CaZn2Hf2O7·F2O in Aea2, orthorhombic, Ca and Zn on each other's sites, charge: 0; ML-r2SCAN meta-GGA; antisite pair formation energy (nearby sites): 1.58 eV